junction between InxGa1−xAs (x = 0.3125) and In0.25Al0.75As0.25P0.75, (001) orientation, at the in-plane lattice constant of GaAs
functional: ML-HSE06 + SOC
remark: this method failed a lab check
conduction band step from In0.3125Ga0.6875As to In0.25Al0.75As0.25P0.75: 0.31 eV

In0.9375Al0.0625As/MgSe on InP(001)
functional: ML-HSE06 + SOC
remark: this method failed a lab check
conduction band step from In0.9375Al0.0625As to MgSe: 1.11 eV

junction between InxGa1−xSb (x = 0.5625) and InxAl1−xSb (x = 0.75), (110) orientation, at the in-plane lattice constant of InAs0.5625Sb0.4375
functional: ML-HSE06 + SOC
remark: this method failed a lab check
conduction band step from In0.5625Ga0.4375Sb to In0.75Al0.25Sb: 0.36 eV

junction between InxGa1−xP (x = 0.0625) and AlAs1−xSbx (x = 0.3125), (110) orientation, at the in-plane lattice constant of InP
functional: ML-HSE06 + SOC
remark: this method failed a lab check
conduction band step from In0.0625Ga0.9375P to AlAs0.6875Sb0.3125: 0.60 eV

junction between In0.5Ga0.5As0.8125P0.1875 and In0.3125Al0.1875Ga0.5As, (110) orientation, at the in-plane lattice constant of AlP0.375Sb0.625
functional: ML-HSE06 + SOC
remark: this method failed a lab check
conduction band step from In0.5Ga0.5As0.8125P0.1875 to In0.3125Al0.1875Ga0.5As: 0.13 eV

junction between ZnS1−xTex (x = 0.5625) and Al0.25In0.75As0.5625Sb0.4375, (110) orientation, at the in-plane lattice constant of ZnSe
functional: ML-HSE06 + SOC
remark: this method failed a lab check
conduction band step from ZnS0.4375Te0.5625 to Al0.25In0.75As0.5625Sb0.4375: -0.73 eV

junction between GaSb and ZnSe1−xTex (x = 0.875), (001) orientation, at the in-plane lattice constant of InAs
functional: ML-HSE06 + SOC
remark: this method failed a lab check
conduction band step from GaSb to ZnSe0.125Te0.875: 0.41 eV

junction between InAs and InxGa1−xSb (x = 0.3125), (110) orientation, at the in-plane lattice constant of GaSb
functional: ML-HSE06 + SOC
remark: this method failed a lab check
conduction band step from InAs to In0.3125Ga0.6875Sb: 0.88 eV

junction between InxAl1−xAs (x = 0.75) and GaAs, (110) orientation, at the in-plane lattice constant of InP
functional: ML-HSE06 + SOC
remark: this method failed a lab check
conduction band step from In0.75Al0.25As to GaAs: -0.20 eV

junction between In0.4375Al0.5625As0.25Sb0.75 and InP, (001) orientation, at the in-plane lattice constant of InP
functional: ML-HSE06 + SOC
remark: this method failed a lab check
conduction band step from In0.4375Al0.5625As0.25Sb0.75 to InP: -0.58 eV

junction between InP and InxGa1−xP (x = 0.75), (001) orientation, at the in-plane lattice constant of GaAs
functional: ML-HSE06 + SOC
remark: this method failed a lab check
conduction band step from InP to In0.75Ga0.25P: 0.11 eV

junction between InxAl1−xN (x = 0.125) and GaAs, (0001) orientation, at the in-plane lattice constant of Al0.0625Ga0.9375N
functional: ML-HSE06 + SOC
remark: this method failed a lab check
conduction band step from In0.125Al0.875N to GaAs: -0.66 eV

junction between CdSe and AlxIn1−xSb (x = 0.4375), (110) orientation, at the in-plane lattice constant of GaSb
functional: ML-HSE06 + SOC
remark: this method failed a lab check
conduction band step from CdSe to Al0.4375In0.5625Sb: 0.99 eV

junction between Al0.0625Ga0.9375As0.5625Sb0.4375 and Al0.0625Ga0.9375As0.1875Sb0.8125, (001) orientation, at the in-plane lattice constant of In0.8125Ga0.1875P
functional: ML-HSE06 + SOC
remark: this method failed a lab check
conduction band step from Al0.0625Ga0.9375As0.5625Sb0.4375 to Al0.0625Ga0.9375As0.1875Sb0.8125: 0.23 eV

junction between AlxGa1−xAs (x = 0.1875) and In0.3125Ga0.6875As0.125P0.8125Sb0.0625, (001) orientation, at the in-plane lattice constant of GaAs
functional: ML-HSE06 + SOC
remark: this method failed a lab check
conduction band step from Al0.1875Ga0.8125As to In0.3125Ga0.6875As0.125P0.8125Sb0.0625: 0.03 eV

junction between AlxGa1−xSb (x = 0.9375) and In0.375Al0.5Ga0.125Sb, (001) orientation, at the in-plane lattice constant of In0.4375Al0.5625Sb
functional: ML-HSE06 + SOC
remark: this method failed a lab check
conduction band step from Al0.9375Ga0.0625Sb to In0.375Al0.5Ga0.125Sb: -0.14 eV

junction between Si1−xGex (x = 0.6875) and GaAs, (001) orientation, at the in-plane lattice constant of In0.1875Al0.8125P
functional: ML-HSE06 + SOC
remark: this method failed a lab check
conduction band step from Si0.3125Ge0.6875 to GaAs: 0.08 eV

Ge0.9375Sn0.0625/Si0.8125Ge0.1875 on Si0.5Ge0.5(001)
functional: ML-HSE06 + SOC
remark: this method failed a lab check
conduction band step from Ge0.9375Sn0.0625 to Si0.8125Ge0.1875: -0.47 eV

junction between MgSe1−xTex (x = 0.75) and HgxMg1−xTe (x = 0.6875), (001) orientation, at the in-plane lattice constant of CdS0.25Te0.75
functional: ML-HSE06 + SOC
remark: this method failed a lab check
conduction band step from MgSe0.25Te0.75 to Hg0.6875Mg0.3125Te: -1.34 eV

junction between In0.5Ga0.5As0.875P0.125 and Al0.625Ga0.375P0.25Sb0.75, (001) orientation, at the in-plane lattice constant of GaP
functional: ML-HSE06 + SOC
remark: this method failed a lab check
conduction band step from In0.5Ga0.5As0.875P0.125 to Al0.625Ga0.375P0.25Sb0.75: -0.05 eV

junction between In0.1875Al0.8125As0.375P0.625 and Al0.0625Ga0.9375P0.625Sb0.375, (001) orientation, at the in-plane lattice constant of InP
functional: ML-HSE06 + SOC
remark: this method failed a lab check
conduction band step from In0.1875Al0.8125As0.375P0.625 to Al0.0625Ga0.9375P0.625Sb0.375: 0.16 eV

junction between In0.8125Ga0.1875As0.375P0.625 and InxGa1−xAs (x = 0.625), (001) orientation, at the in-plane lattice constant of AlAs0.75Sb0.25
functional: ML-HSE06 + SOC
remark: this method failed a lab check
conduction band step from In0.8125Ga0.1875As0.375P0.625 to In0.625Ga0.375As: -0.24 eV

junction between In0.1875Ga0.8125As0.625Sb0.375 and InxGa1−xAs (x = 0.4375), (001) orientation, at the in-plane lattice constant of InP
functional: ML-HSE06 + SOC
remark: this method failed a lab check
conduction band step from In0.1875Ga0.8125As0.625Sb0.375 to In0.4375Ga0.5625As: -0.26 eV

junction between InxGa1−xSb (x = 0.1875) and AlAs1−xSbx (x = 0.3125), (001) orientation, at the in-plane lattice constant of In0.25Ga0.75As
functional: ML-HSE06 + SOC
remark: this method failed a lab check
conduction band step from In0.1875Ga0.8125Sb to AlAs0.6875Sb0.3125: 0.02 eV